Estimated by a model fitted to DFT

According to ML-predicted r2SCAN+rVV10, I4/mmm K2MgH4(001) on I-42m Cu2HgSiTe4(001) has a work of separation of 0.59 J/m².

At the ML-predicted r2SCAN+rVV10 level, Ba(110) on Pd2Si(0001) (Fe2P structure) (remark: this method has passed no lab check, and failed one on pairs that react) shows a work of separation of 2.02 J/m².

According to ML-predicted r2SCAN+rVV10, the monoclinic HgCdO2(100)/cubic SrTe(100) interface has a work of separation of 0.97 J/m².

At the ML-predicted r2SCAN+rVV10 level, the orthorhombic CaCl2(110)/orthorhombic Sr2Nb2O7(010) interface shows a work of separation of 0.32 J/m².